Surrogate-model predictions

{"compound": "cubic TiW(100) [bcc (100)]/monoclinic Pt3Si(110)", "method": "ML-predicted r2SCAN+rVV10", "work of separation [J/m²]": 4.96}